Surrogate-model predictions

{"formula": "HfO2", "sg": "Pca21", "case": "N migration by the vacancy mechanism, polar orthorhombic, on O's site, paired with a vacancy of O, charge 0", "xc": "ML-estimated HSE06 hybrid DFT", "migration barrier [eV]": 2.12}
{"formula": "diamond-cubic Si", "sg": "Fd-3m, #227", "case": "Cdᵢ migration, neutral", "xc": "ML-predicted HSE06 hybrid DFT", "migration barrier [eV]": 1.01}